ML estimates for materials that may not exist (not calculations)

When a PbTi$_{0.5}$Sn$_{0.5}$O$_3$/Na$_{0.5}$K$_{0.5}$SbO$_3$ heterostructure, pseudomorphic on Sr$_{0.5}$Pb$_{0.5}$SnO$_3$(001) is calculated with an ML model of a dielectric-dependent hybrid + SOC (remark: this method failed a lab check), the CBO (K$_{0.5}$Na$_{0.5}$SbO$_3$ − PbSn$_{0.5}$Ti$_{0.5}$O$_3$) is -2.44 eV.